## GaN(0001) with a NiGa overlayer
ML-r²SCAN with HSE06 band edges results
remark: this method failed a lab check
Schottky barrier Φn: 1.20 eV

## C2H8Cl3MnN in P21/c
ML-HSE results
electronic dielectric constant: 2.66

## Cs2TlNd3Te6 in C2/m
ML-r²SCAN+rVV10 results
ΔEf: -1.52 eV atom⁻¹

## (0 1 0)-oriented TlP4N7 surface in Pmn21
ML-RPBE results
ΔE_H (RPBE): -0.20 eV

## KBiF4 in Pnma, Nd on K's site
ML-DD-RSH-CAM results
remark: further charges may be stable; 4f levels left out
(0/-1) thermodynamic transition level above the valence band edge: 6.80 eV

## Fm-3m Mg2Ge(111) on P63mc ZnO(10-10)
ML-r²SCAN+rVV10 with HSE06 band edges results
valence band step from ZnO to Mg2Ge: 2.65 eV

## I-42d AgGaS2(101) on I4/mmm Nd2O2Te(103)
ML-r²SCAN+rVV10 with HSE06 band edges results
remark: 4f levels left out
valence band step from Nd2O2Te to AgGaS2: -0.83 eV

## Sr9Pd5O18 in Cmc21
ML-r²SCAN+U results
ΔEf: -2.07 eV atom⁻¹

## La2GeSe8O28 in R-3m
ML-r²SCAN results
bulk modulus: 44.1 GPa

## amorphous Ge24Ga15Se34Te27
ML-HSE results
remark: a learned potential made the glass
predicted bandgap without tail states: 1.70 eV

## Bi2Se3 monolayer/Rh(111) interface
ML-r²SCAN+rVV10 results
unrelaxed work of separation W_sep: 1.67 J/m^2

## amorphous Pb–Sb–Te–Se (18 at.% Pb, 25 at.% Sb, 27 at.% Te and 30 at.% Se)
ML-r²SCAN with HSE06's shift results
remark: a learned potential made the glass; this method failed a lab check
predicted Tauc band gap: 0.92 eV

## ordered LiTa0.25Nb0.75O3 in R3, nitrogen-for-oxygen substitution
an ML model of the study of a defect (r²SCAN, against HSE06's band edges) results
remark: further charges may be stable
formation energy of the defect with the Fermi level at mid-gap, under growth conditions that favour it: 2.27 eV

## amorphous BaMgSiKOx (Ba:Mg:Si:K = 37:27:21:15)
ML-r²SCAN with HSE06's shift results
remark: a learned potential made the glass; this method failed a lab check
predicted Tauc band gap: 4.71 eV

## TiN(001) on MgGa2O4(001) (spinel structure)
ML-r²SCAN+rVV10 results
remark: this method failed a lab check
interfacial work of separation: 1.25 J/m^2

## (1 1 1)-oriented Na5Nd5W8O34 surface in Pc
ML-r²SCAN results
surface energy σ: 0.79 J/m^2